Rough figures, taken from calculations and perturbed at random.

In approximate DFT (r2SCAN), the upper bound on the migration barrier (in all three dimensions) associated with Be migration by the interstitial mechanism in Si2N2O (Cmc21, orthorhombic, charge +2) is about 3.9 eV.
For Ta in Ti at 850 K, the free energy of segregation to grain boundaries expected from approximate DFT (r2SCAN) is -0.23 eV.
According to approximate r²SCAN+rVV10, the work of separation for ruthenium diboride (110) (ruthenium diboride type) covered by silver (001) equals about 2.4 J/m².
Estimated segregation energy (from the interior of Si0.75Ge0.25) for interstitial fluorine at the interface of silicon grown on (001)-oriented Si0.75Ge0.25 (0.83×10¹⁴ per cm²) (remark: the alloy is an ordered stand-in) (approximate DFT (r2SCAN)): 0.0 eV.
Property: electron barrier; system: LaNi3 on AlGaN2(0001) (remark: this method failed its lab check); approximate r²SCAN with HSE06 band edges value: 0.60 eV.
For a system consisting of MgS0.9375Se0.0625/Si0.09375Ge0.90625 on GaAs(110), the approximate HSE06 + SOC hole barrier from the first layer into the second is about -3.1 eV.
We consider a phosphorus–vacancy defect pair (PN–VN) in GaN, for which the approximate hybrid DFT (HSE06) binding energy (positive if they attract) (between neutral defects) is 1.12 eV.
Here the lowest energy found relative to the nearest pair (charge +2, 5.92 Å apart) for a tellurium–tellurium defect pair (TeAs–TeAs) in CuAu-I ordered In0.5Ga0.5As (P-4m2, an ordered alloy) is given by approximate DFT (r2SCAN) as 0.04 eV.
The approximate DFT (r2SCAN) binding energy (positive if they attract) (F_N(0) + F_N(0) → F_N–F_N(0)) for a fluorine–fluorine defect pair (FN–FN) in GaN is 1.1 eV.
For the conduction offset (film less substrate) for monoclinic arsenic telluride (001) grown on orthorhombic SrNb6O16 (010), the approximate r²SCAN+rVV10 with HSE06 band edges value is 0.13 eV.
Method: approximate PBE0; property: transition level above valence band (+4/+2); structure: a nitrogen–vacancy defect pair (NO–VGa) in ZnGaInO4 (P2/m, an ordered alloy) (remark: the host may rearrange around N_O–v_Ga(+4); N_O–v_Ga(+4) may not be converged; the host may rearrange around N_O–v_Ga(+2)); value: about 1.19 eV.
